Surrogate-model predictions for real and hypothetical materials (not calculations)

With ML-DFT-r2SCAN, we obtain for Nb$_3$Ir$_3$PdAu (space group Cm) a ΔH$_f$ of -0.5 eV atom⁻¹.
Calculations on MgZr$_3$Fe$_3$Ni$_2$F$_{27}$ (space group P$\bar{1}$) with ML-r2SCAN+U yield a ΔH$_f$ of -3.3 eV atom⁻¹.
Calculations on OsW17Se36 (space group Amm2) with ML-HSE06+D3 yield a ΔH$_f$ of -0.6 eV atom⁻¹.
With ML-DFT-r2SCAN, we obtain for Co$_{11}$P$_7$ (space group Pm$\bar{3}$m) a ΔH$_f$ of -0.4 eV atom⁻¹.
With ML-r2SCAN+D4, we obtain for Bi$_{12}$H(OH)(OH$_2$)$_3$As$_{10}$ (space group P1) a ΔH$_f$ of -0.3 eV atom⁻¹.
Calculations on BaRu$_2$O$_5$ (space group R3m) with ML-DFT-r2SCAN yield a ΔH$_f$ of -1.7 eV atom⁻¹.
With ML-r2SCAN+rVV10, we obtain for FeAgSnAs3Ru5 (space group P2/c) a ΔH$_f$ of -0.1 eV atom⁻¹.
With ML-DFT-r2SCAN, we obtain for InAl$_4$S$_7$ (space group I$\bar{4}$m2) a ΔH$_f$ of -1.1 eV atom⁻¹.
With ML-DFT-r2SCAN, we obtain for Ti$_2$MoMn$_3$ (space group P4/mmm) a ΔH$_f$ of 0.0 eV atom⁻¹.
With ML-DFT-r2SCAN, we obtain for ordered PbI$_{0.75}$Br$_{1.25}$ (space group P2$_1$) a ΔH$_f$ of -0.9 eV atom⁻¹.
With ML-DFT-r2SCAN, we obtain for Zr$_{25}$Al$_5$Ni$_2$Au$_3$ (space group P4/mmm) a ΔH$_f$ of -0.3 eV atom⁻¹.
With ML-DFT-r2SCAN, we obtain for TaCrPt$_2$ (space group P4/mmm) a ΔH$_f$ of -0.5 eV atom⁻¹.
Calculations on SrAcBO$_4$ (space group I4mm) with ML-DFT-r2SCAN yield a ΔH$_f$ of -3.3 eV atom⁻¹.
Calculations on La$_6$Y$_3$InHg$_3$Te$_3$ (space group P4/mmm) with ML-DFT-r2SCAN yield a ΔH$_f$ of -1.0 eV atom⁻¹.
With ML-r2SCAN+rVV10, we obtain for Sr$_2$Ca$_3$Cu$_6$Sn$_3$Te$_{15}$Pb$_4$ (space group R3m) a ΔH$_f$ of -0.7 eV atom⁻¹.
Calculations on LuFe2GeC (space group Cmcm) with ML-DFT-r2SCAN yield a ΔH$_f$ of -0.3 eV atom⁻¹.